Estimated by a model fitted to DFT

{"formula": "monoclinic SrNb2O6 (010)/orthorhombic BaB2Se6 (001) stack", "xc": "ML-estimated r2SCAN+rVV10", "separation work [J m-2]": 0.42}
{"formula": "Os(0001) on Ta-ended Ta2B(001) (CuAl2 structure)", "xc": "ML-estimated r2SCAN+rVV10", "remark": "this method has passed no lab check, and failed one on pairs that react", "ideal work of separation (W_sep) [J m-2]": 6.03}
{"formula": "cubic AgBr (110)/tetragonal InGaP2 (112) [zincblende (110)] stack", "xc": "ML-estimated r2SCAN+rVV10", "separation work [J m-2]": 1.16}
{"formula": "β-Mo2N (101)/rhombohedral NiS (10-11) stack", "xc": "ML-estimated r2SCAN+rVV10", "separation work [J m-2]": 3.92}
{"formula": "Fm-3m HoTe(100) on Pbam Ru5Si3(010)", "xc": "ML-estimated r2SCAN+rVV10", "separation work [J m-2]": 2.22}
{"formula": "tetragonal BaTiO3 (110)/cubic SrTiO3 (110) stack", "xc": "ML-estimated r2SCAN+rVV10", "separation work [J m-2]": 3.03}
{"formula": "TiSi (110)–Os (0001) interface", "xc": "ML-estimated r2SCAN+rVV10", "remark": "this method has passed no lab check, and failed one on pairs that react", "ideal work of separation (W_sep) [J m-2]": 4.15}
{"formula": "fcc Rh (111)/chalcopyrite CaGeN2 (101) stack", "xc": "ML-estimated r2SCAN+rVV10", "remark": "this method failed a lab check: work of separation", "separation work [J m-2]": 2.5}